At the ML-r²SCAN level, CoNiGe [Pnma] shows an unscreened plasma frequency of 2.57 eV.
At the ML-r²SCAN level, InNiCa₆ [P3̄1c] shows an unscreened plasma frequency of 2.03 eV.